Crystal, Space group, System, Method, Remark, Result
Ba4Sr3CaAl16, "Pm, monoclinic", -, ML-r2SCAN, -, modulus of rigidity 31.1 GPa
amorphous S67Si16Se17, -, -, ML-r2SCAN+rVV10, a learned potential made the glass, material density 2.33 g/cm³
"P212121 GeF2(101) on Pm-3m BaSnO3(100), fit 2", -, -, ML-r2SCAN+rVV10 with HSE06 band edges, -, valence-band offset (GeF2 minus BaSnO3) 0.59 eV
Na3Nd9PdPb2S21, Cc, -, ML-r2SCAN, -, electronic dielectric constant 7.73
MgS0.75Te0.25/Al0.5625Ga0.4375As on GaAs(001), -, -, ML-HSE06+SOC, this method failed a lab check, valence-band offset (MgS0.75Te0.25 minus Al0.5625Ga0.4375As) -0.97 eV
Hf5Si3/β-Ga2O3(001) interface, -, -, ML-r2SCAN, -, interface energy E_int -2.03 J/m^2
"interface of InAs0.375P0.0625Sb0.5625 with InxGa1−xSb (x = 0.375), (001) orientation, at the in-plane lattice constant of InAs", -, -, ML-HSE06+SOC, this method failed a lab check, valence-band offset (InAs0.375P0.0625Sb0.5625 minus In0.375Ga0.625Sb) -0.20 eV
Mg4SiN4, "P31m, trigonal", -, ML-r2SCAN, -, predicted E_gap 1.79 eV
Ba0.5Sr0.5Sn0.25Ge0.75O3/KNbO3 on GdScO3(001), -, -, an ML model of a dielectric-dependent hybrid+SOC, this method failed a lab check, conduction-band offset (KNbO3 minus Ba0.5Sr0.5Sn0.25Ge0.75O3) 0.69 eV
Cs6CdCl8, "Fm-3m, cubic", -, ML-r2SCAN+rVV10, -, electron band mass 0.57 m0
"Ge–Se–S glass (23 at.% Ge, 59 at.% Se and 18 at.% S)", -, -, ML-r2SCAN+D3, a learned potential made the glass, formation energy E_f -0.13 eV atom⁻¹
Zr3Ni20N6, "Fm-3m, cubic", -, ML-PBEsol, -, modulus of rigidity 75 GPa
(101)-oriented Ca2ThMnMo2O12 surface, "I41/a, tetragonal", -, ML-r2SCAN, -, ionisation energy 6.05 eV
RaPdTeO6, "P312, trigonal", -, ML-r2SCAN, -, electronic dielectric constant 4.47
Au in Al at 500 K, -, -, ML-r2SCAN, -, ΔG_seg at grain boundaries -0.45 eV
"interface of BaTiO3 with CaZrO3, (001) orientation, at the in-plane lattice constant of LaInO3", -, -, an ML model of a dielectric-dependent hybrid+SOC, this method failed a lab check, conduction-band offset (CaZrO3 minus BaTiO3) 2.18 eV
RuO2 on 3C-SiC(001), -, -, ML-r2SCAN with HSE06 band edges, this method failed a lab check, n-SBH 0.52 eV
LaTi3N2, "P6/mmm, hexagonal", -, ML-PBEsol, -, electron-phonon resistivity at 300 K 55 micro-ohm cm
(0001)-oriented ScIr9C4 surface, "P63/mmc, hexagonal", -, "ML-BEEF-vdW, on RPBE's structures", -, energy of adsorption E_ad of hydrogen at the BEEF-vdW level -0.50 eV
Gd2Po2O5S2, "R3, rhombohedral", -, ML-HSE06, -, predicted E_gap 2.73 eV
Ca2MgPt3Al4, P2, -, ML-r2SCAN, -, electron-phonon resistivity at 300 K 30.5 micro-ohm cm
Ti5Si3/GaN(0001) interface, -, -, ML-r2SCAN, -, interface energy E_int 0.38 J/m^2
BeZnAs2, "Pca21, orthorhombic", -, ML-HSEsol, -, predicted E_gap 0.97 eV
ZnSnN2, I-42d, Sb on Sn's site, ML-DD-RSH-CAM, further charges may be stable, trap level E_t − E_v (0/+) 1.26 eV
PbNi3(As2O7)2, "P21/c, monoclinic", -, ML-r2SCAN+U, -, electron band mass 0.55 m0
Zr0.5Si0.46Al0.04Ox glass, -, -, ML-r2SCAN+rVV10, a learned potential made the glass, ΔE_f -3.28 eV atom⁻¹
largely disordered AuRu on amorphous Al2O3, -, -, ML-r2SCAN, a learned potential made the glass, W_sep (unrelaxed) 0.92 J/m^2
Zn0.5Ga0.36Al0.14Ox glass, -, -, ML-r2SCAN, a learned potential made the glass, ε_s 11.4
Si12H14N4O4Zn, P1, -, ML-r2SCAN+rVV10, -, electron band mass 1.97 m0
Sc0.51Si0.49Ox glass, -, -, an ML model of a learned potential, -, mass density ρ_m 2.99 g/cm³
YRh2Si4, "Fm-3m, cubic", -, ML-r2SCAN, -, unscreened plasma frequency 3.51 eV
Li2CdSiTe4, "I-42m, tetragonal", -, ML-r2SCAN, -, electronic dielectric constant 6.40